Formula, Symmetry, Theory, Remark, Result
glassy Te₃₉Co₃₉Al₁₄N₈ (mass density 2.765 g cm⁻³), -, ML-r²SCAN+rVV10, a learned potential made the glass, Young's modulus 80 GPa
I4/mmm Ca4As2O(001) on F-43m AlSb(110), -, ML-r²SCAN+rVV10, this method failed a lab check, work of separation 0.59 J/m²
"film of Lu₃Zn on amorphous zirconia, with 7 interfacial O atoms per nm²", -, ML-DFT (r2SCAN), a learned potential made the glass, unrelaxed work of separation 4.49 J/m²
CrO₈PbS₂, C2/m, ML-r²SCAN+U, -, bulk modulus 58 GPa